Surrogate-model predictions

- rhombohedral ZnPtF₆(011̄2) on a tetragonal CuInSe₂(101) substrate: ML-estimated r2SCAN+rVV10 work of separation 0.6 J/m²
- fcc Pd(110) on a bcc Nb(100) substrate: ML-estimated r2SCAN+rVV10 work of separation 4.9 J/m²
- Fm-3m MgO(100) on P63/mmc CaIn2P2(10-10): ML-estimated r2SCAN+rVV10 work of separation 0.4 J/m²
- tetragonal BaTiO₃(100) on a cubic TiPtGe(110) substrate: ML-estimated r2SCAN+rVV10 work of separation 1.9 J/m²
- P-3m1 SiTe2(10-10) on Cmcm TaB(111): ML-estimated r2SCAN+rVV10 work of separation 2.3 J/m²
- cubic V₃Si(100) on a hexagonal MoS₂(0001) substrate: ML-estimated r2SCAN+rVV10 (remark: this method failed a lab check: work of separation) work of separation 1.5 J/m²
- Ba(110) on Si-ended Ti3SiC2(0001) (312 MAX structure): ML-estimated r2SCAN+rVV10 (remark: this method has passed no lab check, and failed one on pairs that react) work of separation 2.4 J/m²
- P-3m1 TiTe2(0001) on Pm-3m ScAl3(111): ML-estimated r2SCAN+rVV10 work of separation 0.9 J/m²
- cubic YB₁₂(110) on a cubic C(110) substrate: ML-estimated r2SCAN+rVV10 (remark: this method failed a lab check: work of separation) work of separation 5.5 J/m²
- Tl(0001) on AlF3(11−20) (rhombohedral trifluoride structure): ML-estimated r2SCAN+rVV10 (remark: this method failed a lab check: a work of adhesion's change between two substrates) work of separation 0.3 J/m²
- Rh(111) on S-terminated Ti₂SC(0001) (211 MAX structure): ML-estimated r2SCAN+rVV10 (remark: this method has passed no lab check, and failed one on pairs that react) work of separation 2.3 J/m²
- rhombohedral MgCN₂(011̄2) on an orthorhombic BaBr₂(100) substrate: ML-estimated r2SCAN+rVV10 work of separation 0.5 J/m²
- P6/mmm NbAu2(10-11) on P63mc GaN(10-10): ML-estimated r2SCAN+rVV10 (remark: this method failed a lab check: work of separation) work of separation 2.2 J/m²
- cubic NbC(100) on an A15 Cr₃Si(100) substrate: ML-estimated r2SCAN+rVV10 work of separation 3.8 J/m²
- tetragonal FePd(001) on a cubic Ir(111) substrate: ML-estimated r2SCAN+rVV10 work of separation 5.5 J/m²
- Cmc21 Si2N2O(110) on I4/mmm Ba2ZrS4(001): ML-estimated r2SCAN+rVV10 work of separation 2 J/m²
- orthorhombic Nb₃B₄(101) on a fcc Ag(110) substrate: ML-estimated r2SCAN+rVV10 work of separation 2.5 J/m²
- trigonal V₆C₅(0001) on a hexagonal Al₅C₃N(0001) substrate: ML-estimated r2SCAN+rVV10 (remark: this method failed a lab check: work of separation) work of separation 2.3 J/m²
- P63/mcm Zr5Si3(10-10) on Pa-3 CuS2(100): ML-estimated r2SCAN+rVV10 work of separation 4.2 J/m²
- tetragonal LaOCl(001) on a tetragonal Ba₂ZnN₂(001) substrate: ML-estimated r2SCAN+rVV10 work of separation 0.5 J/m²
- orthorhombic W₂C(010) on an oP₁₀-CrB₄(001) substrate: ML-estimated r2SCAN+rVV10 work of separation 5.8 J/m²
- P-3m1 TiSe2(0001) on P63/mmc Os(10-10): ML-estimated r2SCAN+rVV10 work of separation 1.5 J/m²
- orthorhombic NiGe(011) on an orthorhombic YGe(001) substrate: ML-estimated r2SCAN+rVV10 work of separation 2.2 J/m²
- anti-ThCr2Si2-type Gd₂BiO₂(001) on an orthorhombic V₂B₃(010) substrate: ML-estimated r2SCAN+rVV10 work of separation 2.6 J/m²
- Mg(0001) on ReB₂(101̄0) (rhenium diboride structure): ML-estimated r2SCAN+rVV10 (remark: this method has passed no lab check, and failed one on pairs that react) work of separation 3.1 J/m²
- cubic LaTe(100) on a cubic BaSe(100) substrate: ML-estimated r2SCAN+rVV10 (remark: this method failed a lab check: work of separation) work of separation 1 J/m²
- monoclinic CuAl(001) on a tetragonal SrTiN₂(001) substrate: ML-estimated r2SCAN+rVV10 (remark: this method failed a lab check: work of separation) work of separation 1.3 J/m²
- hexagonal Hf₂S(0001) on a rhombohedral NaTmS₂(101̄4) substrate: ML-estimated r2SCAN+rVV10 (remark: this method failed a lab check: work of separation) work of separation 2 J/m²
- Pm-3m NdHg(111) on P42/mnm RuO2(110): ML-estimated r2SCAN+rVV10 work of separation 4 J/m²
- cubic MgAu(100) on a L12 HfIr₃(110) substrate: ML-estimated r2SCAN+rVV10 work of separation 3.6 J/m²
- orthorhombic Pd₂B(110) on a rhombohedral RbSmS₂(0001) substrate: ML-estimated r2SCAN+rVV10 (remark: this method failed a lab check: work of separation) work of separation 0.6 J/m²
- hexagonal Re(101̄0) on a rhombohedral RbTbS₂(101̄4) substrate: ML-estimated r2SCAN+rVV10 (remark: this method failed a lab check: work of separation) work of separation 1.7 J/m²